{"formula": "TiC contact on H-terminated diamond(110)", "xc": "ML-r2SCAN with HSE06 band edges", "remark": "this method failed a lab check", "electron barrier [eV]": 4.9}
{"formula": "TaSn2 contact on AlGaSb2(110)", "xc": "ML-r2SCAN with HSE06 band edges", "remark": "this method failed a lab check", "electron barrier [eV]": 0.5}
{"formula": "Ti2AlN contact on SiGe(001)", "xc": "ML-r2SCAN with HSE06 band edges", "remark": "this method failed a lab check", "electron barrier [eV]": 0.6}
{"formula": "TiRe contact on InP(110)", "xc": "ML-r2SCAN with HSE06 band edges", "remark": "this method failed a lab check", "electron barrier [eV]": 0.3}
{"formula": "Ti5Si3 contact on GaN(0001)", "xc": "ML-r2SCAN with HSE06 band edges", "remark": "this method failed a lab check", "electron barrier [eV]": 0.2}
{"formula": "CaGe on 3C-SiC(110)", "xc": "ML-r2SCAN with HSE06 band edges", "remark": "this method failed a lab check", "electron barrier [eV]": 0.6}
{"formula": "Zr2Si contact on AlGaN2(0001)", "xc": "ML-r2SCAN with HSE06 band edges", "remark": "this method failed a lab check", "electron barrier [eV]": 0.8}
{"formula": "HfW2 contact on F-terminated diamond(001)", "xc": "ML-r2SCAN with HSE06 band edges", "remark": "this method failed a lab check", "electron barrier [eV]": 0.7}
{"formula": "PtZn on 6H-SiC(0001)", "xc": "ML-r2SCAN with HSE06 band edges", "remark": "this method failed a lab check", "electron barrier [eV]": 1.6}
{"formula": "ScCu2Ga contact on diamond(001)", "xc": "ML-r2SCAN with HSE06 band edges", "remark": "this method failed a lab check", "electron barrier [eV]": 4.1}
{"formula": "BaSi6 contact on diamond(110)", "xc": "ML-r2SCAN with HSE06 band edges", "remark": "this method failed a lab check", "electron barrier [eV]": 4.2}
{"formula": "LaCu2 contact on 6H-SiC(0001)", "xc": "ML-r2SCAN with HSE06 band edges", "remark": "this method failed a lab check", "electron barrier [eV]": 1.0}